# Predictions of a model fitted to DFT for real and hypothetical materials

crystal	symmetry	case	functional	me* [m_0]
hexagonal francium sulfide (Fr₂S₂)	#194	-	ML-r2SCAN+rVV10	0.46
MgZn3TeS3	P3m1	-	ML-r2SCAN+rVV10	0.211
monoclinic Pb(IO₃)₂ (lead(II) iodate)	#14	-	ML-DFT-r2SCAN	1.22
tetragonal LiGeBO₄	#82	-	ML-DFT-r2SCAN	0.58
orthorhombic LaCuNb₂O₇Br	#55	-	ML-DFT-r2SCAN	2.55
Rb3MgBr5	I4/mcm	-	ML-r2SCAN+rVV10	0.37
monoclinic TeF₄ (tellurium tetrafluoride)	#15	-	ML-r2SCAN+rVV10	1.29
triclinic C₄H₁₇MnN₃O₁₀S	#2	-	ML-r2SCAN+U	9.9
triclinic Li₁₂H₁₂N₂	#2	-	ML-r2SCAN+rVV10	0.86
trigonal cesium indium magnesium chloride (CsInMgCl₆)	#149	-	ML-r2SCAN+U+rVV10	0.88
monoclinic Ba₁₁Fe₆O₈(AsO₄)₈	#5	-	ML-DFT-r2SCAN	16.0
monoclinic C₁₄H₁₂ClFO	#7	-	ML-r2SCAN+rVV10	5.8
monoclinic SbO₂(OH)·H₂O	#7	-	ML-DFT-r2SCAN	0.45
orthorhombic Hf₃Mn₁₀Si₂Se₂₀	#55	-	ML-r2SCAN+rVV10	0.97
Sc2Si3O9	P63/m	carriers: electrons	ML-HSE06 with spin-orbit coupling where it matters, over all directions	3.6
trigonal CsGeSbBr₆	#149	-	ML-r2SCAN+rVV10	0.85